Surrogate-model predictions

When NbGe₂(0001) [P6₂22] with a FeNi₃(111) [Pm3̄m] overlayer is calculated with surrogate r2SCAN+rVV10, the work per unit area to separate the interface into two free surfaces is 3.86 J/m^2.
We ran surrogate r2SCAN+rVV10 on HfSe₂(0001) [P3̄m1] with a NaF(100) [Fm3̄m] overlayer and found that its work per unit area to separate the interface into two free surfaces is 0.27 J/m^2.
We ran surrogate r2SCAN+rVV10 on Ho(0001) [P6₃/mmc] with a TiSi₂(010) [Fddd] overlayer and found that its work per unit area to separate the interface into two free surfaces is 3.11 J/m^2.
We ran surrogate r2SCAN+rVV10 on Cr₅B₃(101) [I4/mcm] with a ScRh₃(110) [Pm3̄m] overlayer and found that its work per unit area to separate the interface into two free surfaces is 5.5 J/m^2.
We ran surrogate r2SCAN+rVV10 on Mo₃Si(110) [Pm3̄n] with a LaGa₂(101̄1) [P6/mmm] overlayer and found that its work per unit area to separate the interface into two free surfaces is 3.37 J/m^2.
We ran surrogate r2SCAN+rVV10 on SiC(110) [F4̄3m] with a Cr₃Si(110) [Pm3̄n] overlayer (remark: this method failed a lab check: work of separation) and found that its work per unit area to separate the interface into two free surfaces is 4.61 J/m^2.
When Sc₅Si₃(101̄0) [P6₃/mcm] with an YGe(010) [Cmcm] overlayer is calculated with surrogate r2SCAN+rVV10, the work per unit area to separate the interface into two free surfaces is 2.18 J/m^2.
We ran surrogate r2SCAN+rVV10 on TaVO₅(010) [Pnma] with a CoPt(101) [P4/mmm] overlayer (remark: this method failed a lab check: work of separation) and found that its work per unit area to separate the interface into two free surfaces is 0.87 J/m^2.
We ran surrogate r2SCAN+rVV10 on LaNbO₄(221̄) [C2/c] with a Ni₃Sn₄(201̄) [C2/m] overlayer (remark: this method failed a lab check: work of separation) and found that its work per unit area to separate the interface into two free surfaces is 0.77 J/m^2.
We ran surrogate r2SCAN+rVV10 on AuSn₄(110) [Ccce] with a Nb₂B₃(010) [Cmcm] overlayer and found that its work per unit area to separate the interface into two free surfaces is 2.95 J/m^2.
When Sr(111) deposited on TiSi-terminated Ti₅Si₃(101̄1) is calculated with surrogate r2SCAN+rVV10 (remark: this method has passed no lab check, and failed one on pairs that react), the reversible work per unit area to separate the interface into two free surfaces is 1.76 J/m^2.
When CaZrO₃(100) [Pnma] with a NbIr₃(110) [Pm3̄m] overlayer is calculated with surrogate r2SCAN+rVV10 (remark: this method failed a lab check: work of separation), the work per unit area to separate the interface into two free surfaces is 2.66 J/m^2.
We ran surrogate r2SCAN+rVV10 on Al(100) [Fm3̄m] with a Co₂MnSi(211) [Fm3̄m] overlayer and found that its work per unit area to separate the interface into two free surfaces is 3.47 J/m^2.
We ran surrogate r2SCAN+rVV10 on Pmmn RuB2(110) on Pm-3m MgPd(111) and found that its work per unit area to separate the interface into two free surfaces is 3.16 J/m^2.
We ran surrogate r2SCAN+rVV10 on Fm-3m VN(100) on Pm-3m TiIr3(111) and found that its work per unit area to separate the interface into two free surfaces is 2.81 J/m^2.
When Mo(110) [Im3̄m] with a SrSn(111) [Cmcm] overlayer is calculated with surrogate r2SCAN+rVV10, the work per unit area to separate the interface into two free surfaces is 2.4 J/m^2.